Estimates for ideal, clean interfaces

| compound | functional | remark | interface separation energy [J m-2] |
|---|---|---|---|
| I4/mcm Zr2Si(101) on I41/amd Sn(101) | surrogate r2SCAN+rVV10 | - | 2.68 |
| cubic LaTe(100) on top of cubic BaSe(100) | surrogate r2SCAN+rVV10 | this method failed a lab check: work of separation | 1.01 |
| face-centered cubic Pd(100) on top of rhombohedral LiRhO₂(101̄4) | surrogate r2SCAN+rVV10 | this method failed a lab check: work of separation | 1.89 |
| cubic LuRh₂(100) on top of orthorhombic YSi(001) | surrogate r2SCAN+rVV10 | - | 3.21 |
| orthorhombic Ta₃S₂(010) on top of rhombohedral GeTe(112̄0) | surrogate r2SCAN+rVV10 | this method failed a lab check: work of separation | 0.45 |
| P63/mmc Re(10-10) on P4/nmm SnO(001) | surrogate r2SCAN+rVV10 | this method failed a lab check: work of separation | 1.45 |
| hexagonal C(0001) on top of trigonal CaZn₂As₂(0001) | surrogate r2SCAN+rVV10 | this method failed a lab check: work of separation | 0.35 |
| orthorhombic PtGe(001) on top of hexagonal AlB₂(101̄2) | surrogate r2SCAN+rVV10 | - | 2 |
| Fm-3m CoSi2(111) on P4/mbm Nb3B2(100) | surrogate r2SCAN+rVV10 | - | 3.82 |
| Pm-3m MgPd(110) on Pm-3m NbIr3(100) | surrogate r2SCAN+rVV10 | - | 3.61 |
| orthorhombic KCuO₂(010) on top of cubic BaSnO₃(100) | surrogate r2SCAN+rVV10 | - | 0.89 |
| cubic ScAs(100) on top of body-centered cubic W(110) | surrogate r2SCAN+rVV10 | - | 2.78 |
| cubic LaSn₃(100) on top of tetragonal TiAl₃(101) | surrogate r2SCAN+rVV10 | - | 2.35 |
| face-centered cubic Pd(110) on top of PbFCl-type NdSF(001) | surrogate r2SCAN+rVV10 | this method failed a lab check: work of separation | 1.93 |
| tetragonal MnIr(101) on top of tetragonal InPS₄(100) | surrogate r2SCAN+rVV10 | this method failed a lab check: work of separation | 1.58 |
| Cu3Au-type VIr₃(110) on top of marcasite-type NiSb₂(010) | surrogate r2SCAN+rVV10 | - | 3.35 |
| cubic LaSn₃(111) on top of cubic V₃Si(111) | surrogate r2SCAN+rVV10 | - | 2.93 |
| I41/amd TbPO4(110) on I41/amd ZrSiO4(110) | surrogate r2SCAN+rVV10 | - | 1.43 |
| tetragonal AlInP₂(100) [zincblende (110)] on top of tetragonal LaCuOS(102) | surrogate r2SCAN+rVV10 | - | 1.1 |
| orthorhombic CaSO₄(100) on top of orthorhombic Ag₂GeS₃(100) | surrogate r2SCAN+rVV10 | - | 0.26 |
| Pm-3m NbRh3(100) on P4mm BaTiO3(100) | surrogate r2SCAN+rVV10 | this method failed a lab check: work of separation | 3.38 |
| orthorhombic TiGe₂(111) on top of cubic NaCl(100) | surrogate r2SCAN+rVV10 | this method failed a lab check: work of separation | 0.27 |
| Ibam Ba2ZnAs2(010) on I4/mmm Sr4P2O(001) | surrogate r2SCAN+rVV10 | - | 1.11 |
| face-centered cubic Al(111) on top of B1 NdS(100) | surrogate r2SCAN+rVV10 | - | 1.23 |